Estimated by a model fitted to DFT

| Compound | Space group | Case | Theory | Remark | Result |
|---|---|---|---|---|---|
| bixbyite In2O3 | Ia-3 | La_In substitutional defect directly beside Na occupying one In site | surrogate HSE06 | shallow levels aren't counted | position of the -1/-2 level above the VBM 1.37 eV |
| c-Si | - | interstitial Co atom and the H_i defect side by side | ML-predicted HSE06 | shallow levels aren't counted | energy of the +2/0 transition above the valence band top 0.06 eV |
| 4H-SiC | P63mc | Au_C substitution beside an Ag_C substitution | estimated HSE06 | shallow levels aren't counted | +1/0 charge-state transition energy above the VBM 0.89 eV |
| wurtzite AlN | - | Mn_Al-Li_i pair | estimated HSE06 | shallow levels aren't counted | thermodynamic 0/-1 level above the valence band 5.53 eV |
| α-Al2O3 | R-3c | F_O-C_i pair | ML-HSE06 | shallow levels aren't counted | E(+2/+1) − E_VBM 3.38 eV |
| C | Fd-3m | interstitial Li in the first coordination shell of an interstitial Fe atom | surrogate HSE06 | shallow levels aren't counted | thermodynamic charge transition level (0/-1) from the valence band 4.75 eV |
| HfZrO4 | Pc | Be substituting for Zr immediately neighbouring Lu on the Zr sublattice, an ordered alloy | ML-HSE06 | shallow levels aren't counted | E(-1/-3) − E_VBM 1.78 eV |
| fluorite CeO2 | - | 1NN complex of one Ti atom in place of a host Ce atom with P occupying one O site | surrogate HSE06 | shallow levels aren't counted | (+1/-1) level measured from the valence band maximum 2.22 eV |
| zinc-blende InP | - | In_P-Mn_i complex | ML-predicted HSE06 | shallow levels aren't counted | ε(+1/0) above the valence band maximum 0.68 eV |
| tetragonal SrTiO3 | - | complex of Al at a Ti site and Mg substituting for Ti | estimated HSE06 | shallow levels aren't counted | -1/-3 ionization level above the VBM 0.9 eV |
| β-Ga2O3 | - | O interstitial beside a Li interstitial | ML-estimated HSE06 | shallow levels aren't counted | ε(+1/-1) above the valence band maximum 2.61 eV |
| sinoite (Si2N2O) | - | interstitial Cl immediately neighbouring N at an interstitial site | surrogate HSE06 | shallow levels aren't counted | E(-2/-4) − E_VBM 5.33 eV |